Rough figures, taken from calculations and perturbed at random

Q: What does approximate DFT-HSE06 give for Sn incorporated on the Si sublattice paired with S incorporated on the O sublattice in quartz (SiO$_2$) (P3$_2$21) (remark: the host may rearrange around S_O–Sn_Si(-1))?
A: The (0/-1) defect level below the bottom of the conduction band is 1.68 eV.

Q: What does approximate DFT-HSE06 give for an interstitial F atom paired with Mo incorporated on the In sublattice in cubic In$_2$O$_3$?
A: The donor ionization energy (+1/0) is -0.04 eV.